Predictions of a model fitted to DFT for materials that may not exist

With ML-r2SCAN, we obtain for aluminum containing dissolved carbon at 700 kelvin a ΔG_seg at grain boundaries of -0.46 eV.